formula & space group & case & theory & remark & result \\
\hline
SrY$_8$Cu$_2$Te$_{10}$S$_4$ & #14 & vacancy on the Te sublattice & ML-r2SCAN+rVV10 with HSE06 band edges & further charges may be stable & E(0/−) - E$_{VBM}$ 1.36 eV \\
La2Cr3Pt2Au11 & P4/mbm & - & ML-r2SCAN & - & bulk modulus B$_0$ 126 GPa \\
Ca5S4 & C2/m & - & ML-r2SCAN+rVV10 & - & enthalpy of formation -2.16 eV/atom \\
As47Te6S36Se11 glass & - & - & an ML model of a learned potential & - & density (d) 3.66 g cm⁻³ \\
intermetallic Au$_6$InSn & #139 & - & ML-r2SCAN & - & plasma energy ħω_p 6.92 eV \\
PbSn$_3$O$_8$ (lead tin oxide) & #113 & (110) face, from the bulk band edges & ML-HSE06 & - & ionization energy 8.86 eV \\
La5Zn4 & C2/m & (11-2) surface & ML-r2SCAN & - & E$_{surf}$ 0.84 J/m² \\
GaGeSe glass (atomic ratio Ga:Ge:Se = 7:7:86) & - & - & an ML model of a learned potential & - & density (d) 4.14 g cm⁻³ \\
B–Mg–Al–O glass (31.8 at.% B, 6.2 at.% Mg, 3.3 at.% Al and 58.8 at.% O) & - & - & ML-r2SCAN with HSE06's shift & a learned potential made the glass; this method failed a lab check & predicted optical gap E$_{opt}$ from Tauc extrapolation 7.33 eV \\
Ag$_2$VO$_2$(AsO$_4$) & #2 & Au substituting for vanadium & ML-HSE06 & further charges may be stable & E(+/0) - E$_{VBM}$ 0.24 eV \\
MnGa$_{15}$As$_{15}$Se & #8 & - & ML-HSE06 & - & predicted electronic band gap 1.26 eV \\
BaHg2PbSe2S4 & Fdd2 & - & ML-DD-r2SCANH with spin-orbit coupling & - & predicted electronic band gap 2.12 eV \\
Y$_2$ZrSn$_2$Pt$_3$Rh$_2$ & #186 & - & ML-r2SCAN & - & plasma energy ħω_p 2.96 eV \\
amorphous In77Ge23 oxide & - & - & ML-r2SCAN+rVV10 & a learned potential made the glass & mass per unit volume 6.36 g cm⁻³ \\
LiZrGa & P4/nmm & (201) surface & ML-RPBE & - & ΔE_N$_2$* (RPBE) -1.75 eV \\
ruthenium dioxide (110)/ML bismuth oxychloride & - & - & ML-r2SCAN+rVV10 with HSE06 band edges & this method failed a lab check & n-type Schottky barrier 0.52 eV \\
antimony(01$\bar{1}$2)/ML α-In$_2$Se$_3$ (tetrahedral indium down) & - & - & ML-r2SCAN+rVV10 with HSE06 band edges & this method failed a lab check & n-type Schottky barrier 0.35 eV \\
SrZr0.25Hf0.75O3/Ca0.5Pb0.5SnO3 on SrTiO3(001) & - & - & an ML model of a dielectric-dependent hybrid + spin-orbit coupling & this method failed a lab check & conduction band offset E$_c$(Ca$_{0.5}$Pb$_{0.5}$SnO$_3$) − E$_c$(SrZr$_{0.25}$Hf$_{0.75}$O$_3$) -1.53 eV \\
Ni3PH & R-3c & (10-10) surface & ML-r2SCAN & - & E$_{vac}$ − E$_F$ 4.97 eV \\
bilayer Al2Se5 & - & - & ML-r2SCAN+rVV10 & this method failed a lab check & W$_{sep}$ 0.269 J/m² \\
Mg3MnO2(BO3)2 & C2/m & - & ML-r2SCAN+U & - & bulk modulus B$_0$ 160 GPa \\
monoclinic potassium yttrium uranium telluride (K2Y2UTe6) & C2/m & - & ML-r2SCAN+rVV10 & without LO-TO splitting & highest phonon wavenumber at q = 0 (without LO–TO splitting) 174 1/cm \\
aluminum arsenide (001) covered by HfMo$_2$ & - & - & ML-r2SCAN & - & interfacial energy σ 0.72 J/m² \\
Os$_2$MoSi (osmium molybdenum silicide) & #225 & - & ML-r2SCAN+rVV10 & - & shear modulus 127 GPa \\